Task: estimate the ML-r²SCAN + SOC result for SrTbLiS3 in Pbcn.
Answer: conduction spin splitting 0.0 meV

Task: estimate the ML-r²SCAN + SOC result for Ga₂O₅Sr₂ in No. 46.
Answer: conduction spin splitting 0.0 meV

Q: What does ML-r²SCAN + SOC give for Dy₂O₇Si₂ in No. 1?
A: The conduction spin splitting is 0.1 meV.

Task: estimate the ML-r²SCAN + SOC result for BeHo₉La₃S₂₀Sr in No. 63.
Answer: conduction spin splitting 0.0 meV

Q: What does ML-r²SCAN + SOC give for Ru10H14B2CdBr4Fe2O4 in P-1?
A: The conduction spin splitting is 0.0 meV.

Task: estimate the ML-r²SCAN + SOC result for CaAu2O4 in R-3m.
Answer: conduction spin splitting 0.0 meV

Task: estimate the ML-r²SCAN + SOC result for BiCsHgTe₃ in No. 63.
Answer: conduction spin splitting 0.0 meV

Q: What does ML-r²SCAN + SOC give for Rb4SrU3O12 in Im-3m?
A: The conduction spin splitting is 0.0 meV.

Q: What does ML-r²SCAN + SOC give for CsKCdCl4 in P21/m?
A: The conduction spin splitting is 0.0 meV.

Q: What does ML-r²SCAN + SOC give for Ba₃Mn₂O₉Ru in No. 166?
A: The conduction spin splitting is 0.0 meV.

Q: What does ML-r²SCAN + SOC give for Ag₂GeIn₂S₆ in No. 9?
A: The conduction spin splitting is 0.0 meV.

Task: estimate the ML-r²SCAN + SOC result for B₈H₁₃NO₂ in No. 4.
Answer: conduction spin splitting 0.0 meV